ML-r2SCAN+rVV10 predicts that PdAsTe4 in P2/m has a unscreened plasma energy of free electrons of 4.25 eV. ML-r2SCAN gives Ba3In4Au4 in Immm a unscreened plasma energy of free electrons of 3.58 eV. ML-r2SCAN predicts that the Ta-Al compound Ta5Al3 in Cmmm has a unscreened plasma energy of free electrons of 3.68 eV. ML-r2SCAN predicts that the Mg-Au-Zn compound MgAuZn11 in C2/m has a unscreened plasma energy of free electrons of 6.59 eV. ML-r2SCAN predicts that LaY3ScGa3Pd9 in Pm has a unscreened plasma energy of free electrons of 3.40 eV. ML-r2SCAN+rVV10 gives Ti6AlCu3Sb2 in Pm-3 a unscreened plasma energy of free electrons of 1.96 eV. ML-r2SCAN predicts that Ca4Y2Ga9Cu2Rh4 in P31m has a unscreened plasma energy of free electrons of 3.71 eV. ML-r2SCAN predicts that the W-Co-Ir compound WCo2Ir in P4/mmm has a unscreened plasma energy of free electrons of 3.90 eV.